Surrogate-model predictions

[ML-estimated r²SCAN+rVV10] Ag(001) on Li3PO4(110) (lithiophosphate structure) (remark: this method failed a lab check: a work of adhesion's change between two substrates): interfacial cleavage energy = 0.45 J/m2
[ML-estimated r²SCAN+rVV10] CoSn(20-21) on V(110): work of separation (WoS) = 4.01 J/m2
[ML-estimated r²SCAN+rVV10] BiF3(100) on BaGeF6(11-20): work of separation (WoS) = 0.5 J/m2
[ML-estimated r²SCAN+rVV10] Pt(100) on CoAl(110): work of separation (WoS) = 5.08 J/m2
[ML-estimated r²SCAN+rVV10] Fm-3m Rh(100) on Fm-3m Ir2P(111): work of separation (WoS) = 4.23 J/m2
[ML-estimated r²SCAN+rVV10] Pt3Ge(101) on B13C2(0001): work of separation (WoS) = 4.22 J/m2
[ML-estimated r²SCAN+rVV10] TaAs(103) on NbSb2(10-1): work of separation (WoS) = 0.95 J/m2
[ML-estimated r²SCAN+rVV10] Ta2C(01-11) on BaNiO3(10-10) (remark: this method failed a lab check: work of separation): work of separation (WoS) = 3.03 J/m2